Zn2InO5 (Cmcm), neutral O vacancy, O-rich; ML-r2SCAN; defect formation enthalpy ΔH<sub>f</sub> -0.42 eV
HfTaC2 (R-3m), neutral Hf vacancy, Hf-rich; ML-r2SCAN; defect formation enthalpy ΔH<sub>f</sub> 6.05 eV
lead iron protactinium oxide PbFe<sub>2</sub>PaO<sub>8</sub> (#119), neutral Pb vacancy (V<sub>Pb</sub>), at the Pb-rich extreme; ML-r²SCAN+U; defect formation enthalpy ΔH<sub>f</sub> 6.12 eV
HfSc4Pt5 (P4/mmm), neutral Sc vacancy, Sc-rich; ML-r2SCAN; defect formation enthalpy ΔH<sub>f</sub> 2.33 eV